Compound	Symmetry	Case	Theory	Remark	Result
La0.5Bi0.5LuO3/LaLuO3 heterojunction grown on BaSnO3(001)	-	-	an ML model of a dielectric-dependent hybrid+SOC	this method failed a lab check	band offset CBM(second layer) − CBM(first layer) 2.15 eV
MgAl2S4	Pnma	substitutional nickel impurity at the magnesium site	ML-r2SCAN with HSE06 band edges	further charges may be stable	(0/1+) thermodynamic transition level above the valence band edge 0.63 eV
orthorhombic CrB(010)/trigonal CaSb2O6(10-12) stack	-	-	ML-r2SCAN+rVV10	this method failed a lab check	work of separation 2.74 J/m2
BaSbF7	P-1	-	ML-r2SCAN	-	mh 9.2 m_e
β-Ga2O3/β-Al1.25Ga0.75O3 heterojunction grown on β-AlIn0.25Ga0.75O3(010)	-	-	an ML model of a dielectric-dependent hybrid+SOC	this method failed a lab check	band offset CBM(second layer) − CBM(first layer) 1.32 eV
Ba3CdRhO6	R-3c	-	ML-r2SCAN	-	modulus of rigidity (G) 45.4 GPa
HfO2	P21/c	substitutional tantalum impurity at the hafnium site	ML-r2SCAN	further charges may be stable	(0/1+) thermodynamic transition level above the valence band edge 4.39 eV
Th2ReO	Cc	-	ML-r2SCAN+rVV10	-	E_form -1.61 eV/atom
NiMnAc2O6	P21/c	-	ML-HSE06	-	estimated band gap 2.72 eV
Ba2PtIrN2	Pmmm	-	ML-r2SCAN	-	electron-phonon resistivity at 300 K 5.6 micro-ohm cm
pyrite-type MgF2	-	substitutional aluminum impurity at the magnesium site	an ML model of the study of a defect (r2SCAN, against HSE06's band edges)	further charges may be stable	mid-gap defect formation energy in the most favourable chemical-potential limit -1.39 eV
Hf2As	I4/mcm	(211) surface	ML-r2SCAN+rVV10	-	surface energy σ 1.96 J/m2
Mo3GaSi5	P3221	molybdenum vacancy migration, path: the easiest	ML-r2SCAN on a learned potential's paths	-	E_mig 3.15 eV
amorphous SiO2–HfO2 dielectric stack whose Gd–U–O interlayer contains 3.6×10¹⁴ cations per square centimetre (50% Gd and 50% U)	-	-	ML-r2SCAN	a learned potential made the glass; this method failed a lab check; the HfO2 is largely crystalline	Vt shift -0.226 V
WSe2	P63/mmc	F on Se's site	ML-r2SCAN+rVV10 with HSE06 band edges	further charges may be stable	(0/1+) thermodynamic transition level above the valence band edge 0.70 eV
amorphous Si89Ge7Ca4 oxide	-	-	ML-r2SCAN+rVV10	a learned potential made the glass	energy of formation -2.90 eV/atom